Neither calculated nor measured, every value below is a machine-learned model's estimate of what the named method would find. Some random noise has been added.

For the Ir(001)/NaF(001) (rock salt structure) boundary decorated with an amount of S equivalent to 0.62 ML (remark: this method failed a lab check: a work of adhesion's change between two substrates), we find the surrogate r2SCAN+rVV10 relaxed work of separation (cost per unit area of detaching the film, with the impurity on the more favourable face) to be 0.44 J/m².
Surrogate r2SCAN+rVV10 | a layer of Pt(001) on a substrate of BiOCl(001) (matlockite structure) with Mg at a dose of 1.3e15 cm^-2 sandwiched between them (remark: this method failed a lab check: a work of adhesion's change between two substrates) | relaxed separation work (lower of the values for leaving the impurity on the film or on the substrate) | 0.8 J/m2
Entry for Zr-ended aluminium diboride-type ZrB2(0001) covered first with B at an areal density of 3.8 nm^-2 and then with CuAu(101) (remark: not checked against measurements): surrogate r2SCAN relaxed film-substrate work of separation = 3.8 J/m².
The short answer is that the surrogate r2SCAN relaxed work of separation (impurity left on the energetically preferred surface) for the Ag(111)-on-Mn5Si3-type Ti5Si3(10-10) interface carrying 2.6e14 S atoms per square centimetre (remark: not checked against measurements) is 1.21 J/m2.
Density functional theory with surrogate r2SCAN+rVV10 puts the work of separation for the Ru(0001)/zircon-type YVO4(100) junction incorporating 2.2 B atoms per square nanometre (remark: this method failed a lab check: a work of adhesion's change between two substrates) at 1.0 J/m2.
Method: surrogate r2SCAN+rVV10; property: relaxed separation work; structure: an interface holding 4.3e14 atoms/cm² of C between Ru(0001) and LiTaO3(10-10) (lithium niobate structure) (remark: this method failed a lab check: a work of adhesion's change between two substrates); value: about 0.99 J/m2.
Going by surrogate r2SCAN, the separation energy per unit area (after relaxation, impurity kept on the side that minimizes the energy) for an interface holding 7.0 atoms/nm² of H between Cu3Au(111) and Co-ended CoSi(111) (FeSi structure) (remark: not checked against measurements) should be 1.7 J/m2.
